Approximate values: calculated results with some random noise added.

For a system consisting of diffusion of interstitial Cu in GeO2 (No. 152, α-quartz, 2+ charge state, unpaired electrons: 1), the approximate r²SCAN migration barrier (along [0 0 1]) is 0.20 eV.
In the case of diffusion of interstitial Ga in La2O3 (No. 164, hexagonal, 3+ charge state) (remark: The lowest form's or the saddle's largest moves, in the smaller cell and then in HSE06, add up to over 0.8 Å, so HSE06's value is less sure), the migration barrier (within the (0 0 1) plane) from approximate r²SCAN is 1.13 eV.
Applied to Si migration by the interstitial mechanism in BN (F-43m, zinc-blende, charge +2), approximate HSE06 gives the migration barrier (in all three dimensions) as 4.1 eV.
The approximate r²SCAN number for the migration barrier (within the (0 0 1) plane) of diffusion of interstitial S in AlN (2- charge state) (remark: r2SCAN's barrier changed by +0.35 eV from the smaller supercell to the larger, so it may not be converged in the cell's size) is 1.1 eV.
Note that the approximate r²SCAN migration barrier (within the (0 0 1) plane) for diffusion of interstitial O in AlN (2- charge state) is about 1.2 eV.
When diffusion of interstitial Pd in MoS2 (No. 194, bulk 2H, neutral charge state) is treated with approximate HSE06, the migration barrier (within the (0 0 1) plane) is about 0.06 eV.
Approximate r²SCAN | diffusion of interstitial La in Cu2O (No. 224, cuprite, 3+ charge state) (remark: The lowest form's or the saddle's largest moves, in the smaller cell and then in HSE06, add up to over 0.8 Å, so HSE06's value is less sure) | migration barrier (in all three dimensions) | about 0.36 eV
